# Learned estimates of DFT results for known or invented materials (not first-principles results)

Compound; Symmetry; Case; Theory; Remark; Formation energy with Fermi level at valence band top (charge 0) [eV]
GaAg3B2Se6; #5; F_Se center, in the growth that favours it most; ML-r2SCAN with HSE06 band edges; further charges may be stable; 2.21
AgZn3InS5; P1; Cl on S's site, in the growth that favours it most; ML-r2SCAN with HSE06 band edges; further charges may be stable; 1.68
ordered ZnSiAs1.5P0.5; #5; Li_Zn center, in the growth that favours it most; ML-r2SCAN with HSE06 band edges; further charges may be stable; 1.07
Y2BaSi2O7F2; #2; N_O center, in the growth that favours it most; ML-r2SCAN with HSE06 band edges; further charges may be stable; 2.05
IrP2; #14; N_P center, in the growth that favours it most; ML-r2SCAN with HSE06 band edges; further charges may be stable; 2.41
SrLi2SiS4; #121; In_Sr center, in the growth that favours it most; ML-r2SCAN with HSE06 band edges; further charges may be stable; 1.55
ferroelectric orthorhombic HfO2; -; Si_Hf center, in the growth that favours it most; ML-r2SCAN with HSE06 band edges; further charges may be stable; 3.00
BaSr2(CO3)2F2; Cmcm; Y on Sr's site, in the growth that favours it most; ML-r2SCAN with HSE06 band edges; further charges may be stable; 2.42
CdAg2GeS4; #121; V_S center, in the growth that favours it most; ML-r2SCAN+rVV10 with HSE06 band edges; further charges may be stable; 1.48
Tl2SrO4; #62; Sr_Tl center, in the growth that favours it most; ML-r2SCAN with HSE06 band edges; further charges may be stable; 1.58
Sc2PbSrO6; #26; V_Sc center, in the growth that favours it most; ML-r2SCAN with HSE06 band edges; further charges may be stable; 5.06
Zn2SiO4; I-42d; Zr on Zn's site, in the growth that favours it most; ML-r2SCAN with HSE06 band edges; further charges may be stable; 3.82
Ba3SbN; #194; Tm_Ba center, in the growth that favours it most; ML-r2SCAN+rVV10 with HSE06 band edges; further charges may be stable; 1.73
AgCuCdSnSe4; I-4, no. 82; holmium substitutional on tin, at the allowed chemical potentials that minimize its formation energy; ML-r2SCAN+rVV10 with HSE06 band edges; further charges may be stable; 1.95
Mg14Cs3SbTe7S10; #82; I_S center, in the growth that favours it most; ML-r2SCAN+rVV10 with HSE06 band edges; further charges may be stable; 1.73
CdCu2GeS2Se2; #5; As_Se center, in the growth that favours it most; ML-r2SCAN+rVV10 with HSE06 band edges; further charges may be stable; 1.19
MoSeO; #186; Ta_Mo center, in the growth that favours it most; ML-r2SCAN+rVV10 with HSE06 band edges; further charges may be stable; 0.56
Zr3HfO8; I-42m; V on Hf's site, in the growth that favours it most; ML-r2SCAN with HSE06 band edges; further charges may be stable; 0.90
K3BN2; #14; N_B center, in the growth that favours it most; ML-r2SCAN with HSE06 band edges; further charges may be stable; 1.37
P2S7; #14; Cl_S center, in the growth that favours it most; ML-r2SCAN+rVV10 with HSE06 band edges; further charges may be stable; 1.37
chalcopyrite MgGeAs2; -; Mg_Ge center, in the growth that favours it most; ML-r2SCAN+rVV10 with HSE06 band edges; further charges may be stable; 2.22
TlH3S; #26; V_S center, in the growth that favours it most; ML-r2SCAN+rVV10 with HSE06 band edges; further charges may be stable; 1.06
V2NiO6; #12; Mo_V center, in the growth that favours it most; ML-r2SCAN with HSE06 band edges; further charges may be stable; 0.53
SnMgP2; #14; Sn_Mg center, in the growth that favours it most; ML-r2SCAN with HSE06 band edges; further charges may be stable; 1.24